# ML estimates (not simulated directly)

| crystal | space group | case | functional | remark | result |
|---|---|---|---|---|---|
| hexagonal Pt₄Ru₂Ni₁₅Ga₃Al₉ | P6₃mc | (213̄0)-oriented surface | ML-DFT-r2SCAN | - | E_vac − EF 4.7 eV |
| Y6Zn5Ge | Cmmm | (120) surface | ML-DFT-r2SCAN | - | E_vac − EF 3.4 eV |
| amorphous Ge10Se61Te29 | - | - | ML-DFT-r2SCAN | a learned potential made the glass | εs 16 |
| interface between NbNi₃ and α-Ga₂O₃ (0001) | - | - | ML-DFT-r2SCAN | - | interfacial energy γ 0.8 J m-2 |
| cubic intermetallic ZrNiSn | F4̄3m | H interstitial (Hᵢ) | ML-DFT-HSE06 | further charges may be stable | (0/+) CTL above the VBM 0.5 eV |
| cubic Ir | Fm3̄m | dilute solid solution of copper | ML-DFT-r2SCAN | - | solution enthalpy referenced to the pure solute element 0.5 eV |
| tetragonal Sn | I4₁/amd | vacancy-mediated Sn self-diffusion, path: the easiest | ML-r2SCAN on a learned potential's paths | - | migration barrier 0.1 eV |
| K2Sr2OSe2 | C2/m | - | ML-r2SCAN+rVV10 | - | formation energy per atom -2.0 eV/atom |
| monoclinic Y₂Si₂O₇ | C2/m | Mg-for-Y substitution (MgY) | ML-r2SCAN with HSE06 band edges | further charges may be stable | (-/0) CTL above the VBM 1.7 eV |
| rhombohedral aluminum carbide (Al₄C₃) | R3̄m | Ni-for-Al substitution (NiAl) | ML-DFT-HSE06 | further charges may be stable | (-/0) CTL above the VBM 0.3 eV |
| interface between NiBi₂ and β-Ga₂O₃ (2̄01) | - | - | ML-r2SCAN with HSE06 band edges | this method failed a lab check | n-type SBH 0.5 eV |
| orthorhombic Sn₃GeO₈ | Immm | F-for-O substitution (FO) | an ML model of the study of a defect (r2SCAN, against HSE06's band edges) | further charges may be stable | defect formation energy for a midgap Fermi level, minimized over the allowed atomic chemical potentials -1.1 eV |